According to ML-r2SCAN, a film of NiAs on GaN(0001) has an interface energy of 1.54 J/m².
At the ML model of the study of adsorption in HSE06+D4 (starting from r²SCAN's structures) level, the (0 1 0) facet of orthorhombic Ce1 Ge1 Ru1 [Pnma] shows an adsorption energy of H by HSE06+D4 of -0.92 eV.
According to ML-r²SCAN+rVV10, monoclinic As4 Ba3 Ga2 [C2/c] (at 300 K) has an isotopically pure lattice thermal conductivity of 1.24 W/(m K).
At the ML-HSE06+SOC level, an In₀.₅₆₂₅Al₀.₁₂₅Ga₀.₃₁₂₅As/Hg₀.₃₁₂₅Mg₀.₆₈₇₅S₀.₅Se₀.₅ heterostructure, strained to InP (001) (remark: this method failed a lab check) shows a hole barrier from the first layer into the second of 1.22 eV.